ML estimates for known or invented materials

compound & method & remark & W$_{sep}$ [J/m^2] \\
\hline
AlInN$_{2}$(100) [wurtzite (11-20)] grown on CdZnTe$_{2}$(100) [zincblende (110)] & ML-r2SCAN+rVV10 & this method failed a lab check & 0.8 \\